Formula; Symmetry; Functional; Remark; Result
ZrTa14Nb; #65; ML-DFT (r2SCAN); -; plasma frequency 6.61 eV
amorphous Sb85Al10Ga5 oxide; -; ML-r2SCAN+rVV10; a learned potential made the glass; Young's modulus 83 GPa
Ba12PdSn5O24 (001); #2; ML-DFT (r2SCAN); -; ionization energy 3.49 eV
IrHgF6·4H2O; P21/c; ML-r2SCAN+rVV10; -; predicted band gap 0.73 eV